Values estimated by a neural network for materials that may not exist (not first-principles results)

- triclinic Ga3GeSc3SnZr in P1, #1: ML-DFT (r2SCAN) unscreened free-carrier plasma energy ħω_p 2.69 eV
- rhombohedral thallium sulfide (Tl3S) in R-3m, #166: ML-r2SCAN+rVV10 unscreened free-carrier plasma energy ħω_p 3.05 eV
- orthorhombic B2Mo2TaVW in Amm2, #38: ML-DFT (r2SCAN) unscreened free-carrier plasma energy ħω_p 4.40 eV
- Ba2In2Cu3Pd in P3: ML-DFT (r2SCAN) unscreened free-carrier plasma energy ħω_p 3.94 eV